Estimates, from a fitted model

# ML-estimated band gap [electronvolts]; ML-estimated thermal conductivity κ [W/(m K)]; ML-estimated static dielectric constant
CsK2As 0.9, 0.63, 15.2
Ni10Ge16(La2O17)3 3.7, 2.41, 11.2
In0.39Ga0.61As 0.9, 8.7, 14.1
RbH2C3S 2.9, 1.63, 5.7
LaH2I 3.1, 3.44, 11.9
LaZn3In8As6P5 0.9, 2.90, 15.2
SrTe0.05S0.95 4.1, 6.1, 9.6
Cs2Cd3S4 3.2, 0.89, 10.4
Cs3B6FS10 3.5, 1.28, 6.5
LaFeAsN 0.19, 5.2, 27.3
monoclinic CaH6C4O6 (space group P2_1/c, no. 14) 5.3, 1.68, 4.64
orthorhombic LaNaS3Sr (space group Pnma, no. 62) 3.5, 1.71, 13.0
Lu4SnS4 0.66, 2.50, 16.5
CaDy2Mn2Sb2P2 0.31, 1.84, 21.4
Ba2MgSe3 (space group Pnma) 3.1, 1.17, 12.0
Ba6Gd2Ti4O16.15N0.85 3.5, 1.52, 32.7
Ag2.97Na0.03SeI 0.9, 0.221, 16.8
Cs2MgF4 9.5, 1.11, 7.3
Cd0.2Ba0.8Fe1.79Se3 0.46, 1.37, 14.6
KBiTe2 0.58, 0.78, 34.0
RbTe2InBi6 0.41, 0.68, 29.3
Li0.6CoO1.8S0.2 2.8, 3.01, 9.1
Cd0.05Ga0.9Sb0.95Te0.1 0.73, 5.8, 16.3
Rb3Bi1.45Sb0.55Br9 2.4, 0.275, 13.4
AgYb(PN3)2 2.3, 4.98, 10.8
Cd0.3Ca0.7O 4.1, 6.0, 13.7
Na2ZnGe2Te6 1.1, 0.69, 12.5
Na2Mg3S4 4.2, 2.70, 9.6
GaEuAgSiS5 2.5, 0.91, 10.6
Sr1.68Cu0.32NF 1.6, 1.64, 13.1
Na4Ga4Si19 0.9, 7.8, 15.4
LiBiSeS 0.48, 0.86, 67